Compound; Functional; Remark; Result
GaAs1−xSbx (x = 0.9375)/In0.3125Al0.375Ga0.3125As0.3125Sb0.6875 on a (001) AlAs0.55Sb0.45 substrate; ML-HSE06 with spin–orbit coupling; this method failed a lab check; CBO (In0.3125Al0.375Ga0.3125As0.3125Sb0.6875 − GaAs0.0625Sb0.9375) -0.03 eV
AlxGa1−xAs (x = 0.625)/AlxGa1−xAs (x = 0.25) on a (110) In0.0625Ga0.9375As substrate; ML-HSE06 with spin–orbit coupling; this method failed a lab check; CBO (Al0.25Ga0.75As − Al0.625Ga0.375As) -0.20 eV
AlxGa1−xSb (x = 0.0625)/GaAs1−xSbx (x = 0.6875) on a (001) AlSb substrate; ML-HSE06 with spin–orbit coupling; this method failed a lab check; CBO (GaAs0.3125Sb0.6875 − Al0.0625Ga0.9375Sb) -0.34 eV
InxGa1−xAs (x = 0.1875)/InxAl1−xAs (x = 0.75) on a (001) InP substrate; ML-HSE06 with spin–orbit coupling; this method failed a lab check; CBO (In0.75Al0.25As − In0.1875Ga0.8125As) 0.09 eV
In0.3125Al0.6875P/GaP on GaAs(001); ML-HSE06 with spin–orbit coupling; this method failed a lab check; CBO (GaP − In0.3125Al0.6875P) 0.03 eV
ZnTe/ZnS1−xTex (x = 0.75) on a (110) GaAs substrate; ML-HSE06 with spin–orbit coupling; this method failed a lab check; CBO (ZnS0.25Te0.75 − ZnTe) -0.11 eV
InxGa1−xAs (x = 0.875)/In0.5Ga0.5As0.875Sb0.125 on a (001) In0.375Al0.625As substrate; ML-HSE06 with spin–orbit coupling; this method failed a lab check; CBO (In0.5Ga0.5As0.875Sb0.125 − In0.875Ga0.125As) 0.19 eV
In0.625Ga0.375As0.9375P0.0625/In0.5Al0.1875Ga0.3125As0.8125P0.1875 on a (001) In0.125Al0.875As substrate; ML-HSE06 with spin–orbit coupling; this method failed a lab check; CBO (In0.5Al0.1875Ga0.3125As0.8125P0.1875 − In0.625Ga0.375As0.9375P0.0625) 0.33 eV